Estimates, from a fitted model

For each compound: ML-estimated band-gap energy [electron volts]; ML-estimated characteristic Debye temperature [K]; ML-estimated electronic permittivity; ML-estimated modulus of rigidity [GPa]; ML-estimated formation energy [eV per atom]
rhombohedral K1 Se2 Tb1 [R-3m, rhombohedral]: 3.02, 240, 5.0, 24.4, -2.00
Na1.99Li0.01HgO2: 2.78, 250, 3.59, 21.8, -1.22
Tb0.04Ce0.96O2: 3.18, 450, 5.6, 82, -3.78
cubic I0.97Br0.03 [Fm-3m, cubic]: 1.19, 100, 7.6, 5.1, -0.03
Ca2 Ga6 N5 P5: 1.69, 440, 7.7, 55, -0.66
Cs2SnI4Cl2: 1.72, 100, 3.93, 5.1, -1.27
Hg3Ag2Ge1.97Si0.03Se8: 1.26, 160, 8.9, 15.1, -0.27
Cd6 H2 Se5: 1.60, 160, 7.2, 13.6, -0.40
cubic InSb0.95As0.05 [F-43m, cubic]: 0.17, 210, 15.1, 22.3, -0.15
F7RbSc2: 9.25, 410, 2.15, 36.9, -4.04
Sb2Se0.45O2.55: 2.36, 240, 6.3, 21.3, -1.28
As7Mg6: 1.27, 320, 10.6, 29.8, -0.55
Bi1.52Sb0.48YO4Cl: 2.18, 300, 5.3, 37.7, -2.18
cubic Al0.4In0.6P0.75Sb0.25 [F-43m, cubic]: 1.69, 310, 9.4, 34.2, -0.40
Rb1 Se18 Tb9 Zn4: 1.93, 210, 6.3, 24.2, -1.76
Si1 Te4 Y4: 0.46, 240, 10.9, 29.2, -1.45
Al6 Cs2 Ge3 Te14: 1.49, 160, 7.1, 10.8, -0.58
Bi3 Ga4 S10: 1.84, 220, 7.6, 19.9, -0.64
In0.95Cd0.05Se: 1.33, 170, 7.8, 14.9, -0.59
Ag3 P1 Te4: 0.77, 140, 11.2, 10.4, -0.05
Br3 Nd4 O1 S3: 3.24, 220, 4.96, 23.6, -2.62
K3B6F0.25Cl0.75O10: 6.99, 500, 2.28, 32.9, -2.66
Ag1 As4 In2: 0.39, 210, 14.1, 22.6, -0.14
Mn2SiSe0.24S5.76: 2.16, 320, 7.2, 26.4, -0.75
Ag4 Pb1 Se3: 0.61, 150, 12.7, 14.2, -0.21
AgGa0.7In0.3Te2: 1.18, 170, 8.9, 16.5, -0.31
B1 Ba2 H2 K1 O3: 4.03, 260, 3.15, 19.3, -2.07
monoclinic Na16H8.8F2.2Pd [P2_1/c, monoclinic]: 2.64, 360, 3.12, 13.4, -0.61
S1 Te1: 1.38, 170, 11.4, 12.4, 0.00
Ni3TeS6: 0.70, 340, 10.6, 39.9, -0.36
CsIn0.92Ga0.08Te2: 1.93, 120, 5.4, 7.6, -0.83
LaTbAs2O8: 5.35, 420, 3.52, 52, -2.69